Within ML-HSE, the Tm_{In} defect in AgZn2InTe4 (No. 121) (remark: further charges may be stable; 4f levels left out) is found to have a transition level above valence band (0/-1) of 1.74 eV. Within ML-r2SCAN+rVV10 with HSE06 band edges, N on H's site in C2H4N6O4 (P-1) (remark: further charges may be stable) is found to have a transition level above valence band (0/-1) of 3.32 eV. Within ML-HSE, the V_{As} defect in BeMgSn2As4 (No. 82) (remark: further charges may be stable) is found to have a transition level above valence band (0/-1) of 0.61 eV. N on O's site in Mg6TiO8 (Fm-3m) was studied in ML-HSE (remark: further charges may be stable), where its transition level above valence band (0/-1) equals 2.09 eV. P on S's site in GaS (P63/mmc) was studied in ML-DD-RSH-CAM (remark: further charges may be stable), where its transition level above valence band (0/-1) equals 0.81 eV. Within ML-HSE, the Li_{Ca} defect in Ca2Hf3O8 (No. 14) (remark: further charges may be stable) is found to have a transition level above valence band (0/-1) of 0.84 eV. The V_{S} defect in LiAl2AsS2 (No. 119) was studied in ML-r2SCAN with HSE06 band edges (remark: further charges may be stable), where its transition level above valence band (0/-1) equals 2.48 eV. Within ML-DD-RSH-CAM, the Sn_{As} defect in ordered CdGe0.5Si0.5As2 (No. 82) (remark: further charges may be stable) is found to have a transition level above valence band (0/-1) of 0.51 eV. The F_{Se} defect in gallium monoselenide (GaSe) (No. 160) was studied in ML-r2SCAN+rVV10 with HSE06 band edges (remark: further charges may be stable), where its transition level above valence band (0/-1) equals 0.82 eV. Within ML-r2SCAN with HSE06 band edges, the Al_{O} defect in Ba24Mo7PoO48 (No. 2) (remark: further charges may be stable) is found to have a transition level above valence band (0/-1) of 2.61 eV. Within ML-DD-RSH-CAM, the Li_{Zn} defect in YZnPO (No. 166) (remark: further charges may be stable) is found to have a transition level above valence band (0/-1) of 0.01 eV. Se on Hg's site in Hg2SnSe4 (I-4) was studied in ML-DD-RSH-CAM (remark: further charges may be stable), where its transition level above valence band (0/-1) equals 1.21 eV. The Ru_{O} defect in Dy(BrO3)3 (No. 14) was studied in ML-DD-RSH-CAM (remark: further charges may be stable; 4f levels left out), where its transition level above valence band (0/-1) equals 4.98 eV. Within ML-HSE, the Nb_{N} defect in Mg2NbN3 (No. 70) (remark: further charges may be stable) is found to have a transition level above valence band (0/-1) of 1.84 eV. Interstitial La in La2O(SeO3)2 (Pba2) was studied in ML-HSE (remark: further charges may be stable), where its transition level above valence band (0/-1) equals 3.21 eV. The V_{Cd} defect in ordered Mg0.4Cd0.2Zn0.4Se (No. 44) was studied in ML-r2SCAN with HSE06 band edges (remark: further charges may be stable), where its transition level above valence band (0/-1) equals 0.93 eV. Within ML-r2SCAN+rVV10 with HSE06 band edges, the Ti_{Hf} defect in Tl2HfSe3 (No. 11) (remark: further charges may be stable) is found to have a transition level above valence band (0/-1) of 0.57 eV. Within ML-HSE, Al on Si's site in SiS2 (P21/c) (remark: further charges may be stable) is found to have a transition level above valence band (0/-1) of 0.76 eV. Within ML-r2SCAN+rVV10 with HSE06 band edges, the V_{S} defect in ordered W0.25Mo0.75Se0.5S1.5 (No. 187) (remark: further charges may be stable) is found to have a transition level above valence band (0/-1) of 0.84 eV. Within ML-r2SCAN with HSE06 band edges, Ge on N's site in BaGe7N10 (Pc) (remark: further charges may be stable) is found to have a transition level above valence band (0/-1) of 2.39 eV. N on S's site in SrS3 (P-421m) was studied in ML-r2SCAN with HSE06 band edges (remark: further charges may be stable), where its transition level above valence band (0/-1) equals 1.70 eV. Within ML-r2SCAN with HSE06 band edges, the P_{Al} defect in aluminium orthophosphate (AlPO4) (No. 6) (remark: further charges may be stable) is found to have a transition level above valence band (0/-1) of 6.38 eV. Within ML-HSE, the V_{Ag} defect in silver gallium ditelluride (AgGaTe2) (No. 122) (remark: further charges may be stable) is found to have a transition level above valence band (0/-1) of 0.04 eV. The P_{Si} defect in Si5SnTe2Ru (No. 2) was studied in ML-HSE (remark: further charges may be stable), where its transition level above valence band (0/-1) equals 0.83 eV.